Within ML-r²SCAN with HSE06 band edges, Zn on diamond(110) (remark: this method failed a lab check) is found to have an electron barrier height of 4.2 eV.
P42/ncm AuI(001) on P63/mmc MoS2(0001) was studied in ML-r²SCAN+rVV10 with HSE06 band edges, where its valence-band offset (AuI minus MoS2) equals 0.4 eV.
Within ML-r2SCAN, CaNi4In6 (I-42m) is found to have an estimated energy gap of 0.0 eV.
O vacancy hopping in BiYO3 (R3c) (ion charge: -2, path: the easiest) was studied in ML-HSE06 on a learned potential's paths, where its barrier height for migration equals 0.5 eV.
SrCo2O4 (Fd-3m) was studied in ML-r²SCAN+U, where its B0 equals 175 GPa.
amorphous Hf44Ag44Nb12 oxide was studied in ML-r²SCAN+rVV10 (remark: a learned potential made the glass), where its density (d) equals 8.5 g cm⁻³.
Within ML-r2SCAN, Sc2Cu3Ga5 (Cmc21) is found to have a heat of formation of -0.4 eV per atom.
The (01-18) surface of Sn5PoTe4 (R3m) was studied in ML-r²SCAN+rVV10, where its IP equals 4.4 eV.
Within ML-r2SCAN, the (11-20) surface of Ba6Y2Zn3Ag2Pt10 (P6/mmm) is found to have a γ_surf of 0.9 J/m^2.
La2Sc3As5O15 (P41212) was studied in ML-r²SCAN+rVV10, where its estimated energy gap equals 3.6 eV.
the TaB2–ZnO(10-10) interface was studied in ML-r²SCAN with HSE06 band edges (remark: this method failed a lab check), where its electron barrier height equals -0.2 eV.
cubic ScPd3(110) on top of orthorhombic MoO3(100) was studied in ML-r²SCAN+rVV10 (remark: this method failed a lab check), where its work of separation W_sep equals 1.9 J/m^2.
Rb2TlBi (P21/m) was studied in ML-r²SCAN+rVV10, where its average electron effective mass equals 0.4 mₑ.
Within ML-r²SCAN+U+rVV10, CdV2O4 (I41/a) is found to have an estimated energy gap of 1.3 eV.
Within ML-r2SCAN, the a-SiO2/a-HfO2 interface with Bi–Ge oxide interlayer (cation ratio 50:50) (remark: a learned potential made the glass; this method failed a lab check; the HfO2 is largely crystalline) is found to have a shift in threshold voltage of -0.49 V.
Within ML-r2SCAN, AgZn8Ga6 (R-3) is found to have a heat of formation of 0.1 eV per atom.
Within ML-r²SCAN+rVV10, amorphous Ta47Hf33P20 oxide (remark: a learned potential made the glass) is found to have an energy of formation of -3.1 eV per atom.
TlInO2 (I-42d) was studied in ML-DD-r²SCANH with spin-orbit coupling, where its estimated energy gap equals 3.0 eV.
MgFe2Ir2 (R-3) was studied in ML-r2SCAN, where its B0 equals 181 GPa.
The (01-12) surface of K2ZrReO6 (R-3m) was studied in ML-r²SCAN+rVV10, where its E_vac − EF equals 2.7 eV.
Within ML-r2SCAN, GaV6S8 (P2/m) is found to have a rigidity modulus of 46 GPa.
Within ML-r²SCAN+rVV10, quasi-harmonic to first order, AgPtRhO4 (Pbam) is found to have a direction-averaged linear expansion coefficient αL(300 K) computed with the r2SCAN functional of 5 10⁻⁶/K.
Within ML-r2SCAN, the (100) surface of SrAg2O2 (I41/amd) (from the bulk band edges) is found to have an IP of 4.2 eV.
Ba6Al6Zn4Te18O (P-1) was studied in ML-HSEsol, where its estimated energy gap equals 2.3 eV.